Task: estimate the ML-DFT-r2SCAN result for Mg6Zn2Se7O (space group F-43m).
Answer: zero-point vibrational energy 37 meV atom⁻¹

Q: What does ML-r²SCAN+rVV10 give for tetragonal K6Sr5Se4S4 (space group I4/mmm, no. 139)?
A: The zero-point vibrational energy is 24 meV atom⁻¹.

Q: What does ML-r²SCAN+rVV10 give for WB2S4 (space group P-6m2)?
A: The zero-point vibrational energy is 75 meV atom⁻¹.

Task: estimate the ML-r²SCAN+U result for orthorhombic MnSiO3 (space group C2221, no. 20).
Answer: zero-point vibrational energy 85 meV atom⁻¹

Task: estimate the ML-DFT-r2SCAN result for Li2CuP2O7 (space group C2/c).
Answer: zero-point vibrational energy 93 meV atom⁻¹

Task: estimate the ML-r²SCAN+U result for monoclinic AlZrO3 (space group P21/c, no. 14).
Answer: zero-point vibrational energy 75 meV atom⁻¹

Task: estimate the ML-DFT-r2SCAN result for BaMo6Se8 (space group P21).
Answer: zero-point vibrational energy 32 meV atom⁻¹

Task: estimate the ML-DFT-r2SCAN result for trigonal BaSrAl4O8 (space group P-31m, no. 162).
Answer: zero-point vibrational energy 78 meV atom⁻¹

Task: estimate the ML-DFT-r2SCAN result for monoclinic Sr2Ge3O8 (space group C2/m, no. 12).
Answer: zero-point vibrational energy 69 meV atom⁻¹

Task: estimate the ML-DFT-r2SCAN result for orthorhombic Ba3Be2V6As12S2 (space group Imm2, no. 44).
Answer: zero-point vibrational energy 37 meV atom⁻¹

Q: What does ML-r²SCAN+U give for monoclinic Mn5H3N10Cl2 (space group P21/c, no. 14)?
A: The zero-point vibrational energy is 116 meV atom⁻¹.

Q: What does ML-r²SCAN+rVV10 give for monoclinic PdSb2F12 (space group C2/m, no. 12)?
A: The zero-point vibrational energy is 56 meV atom⁻¹.

Q: What does ML-DFT-r2SCAN give for monoclinic AgMnGaSe3 (space group Cm, no. 8)?
A: The zero-point vibrational energy is 26 meV atom⁻¹.

Q: What does ML-DFT-r2SCAN give for orthorhombic HfPd2Ge (space group Pmmn, no. 59)?
A: The zero-point vibrational energy is 24 meV atom⁻¹.

Task: estimate the ML-DFT-r2SCAN result for GaNi5Se8 (space group F-43m).
Answer: zero-point vibrational energy 32 meV atom⁻¹

Task: estimate the ML-DFT-r2SCAN result for monoclinic MgMoF5 (space group C2/c, no. 15).
Answer: zero-point vibrational energy 55 meV atom⁻¹

Task: estimate the ML-r²SCAN+rVV10 result for Sr(GaF4)2 (space group C2/c).
Answer: zero-point vibrational energy 54 meV atom⁻¹

Task: estimate the ML-r²SCAN+rVV10 result for ZnCu5Se7 (space group P63/mmc).
Answer: zero-point vibrational energy 27 meV atom⁻¹

Q: What does ML-DFT-r2SCAN give for triclinic Cs2Ga3P5O18 (space group P-1, no. 2)?
A: The zero-point vibrational energy is 91 meV atom⁻¹.

Task: estimate the ML-DFT-r2SCAN result for orthorhombic Cu2FrF6 (space group Pnnm, no. 58).
Answer: zero-point vibrational energy 44 meV atom⁻¹

Q: What does ML-r²SCAN+rVV10 give for orthorhombic Cs3Gd3Mg2ZnSe9 (space group Cmcm, no. 63)?
A: The zero-point vibrational energy is 23 meV atom⁻¹.

Task: estimate the ML-DFT-r2SCAN result for Sr3ZrO5 (space group Pmc21).
Answer: zero-point vibrational energy 50 meV atom⁻¹

Q: What does ML-DFT-r2SCAN give for RbMnO4 (space group Pnma)?
A: The zero-point vibrational energy is 69 meV atom⁻¹.

Task: estimate the ML-DFT-r2SCAN result for tetragonal TiRu3 (space group I4/mmm, no. 139).
Answer: zero-point vibrational energy 32 meV atom⁻¹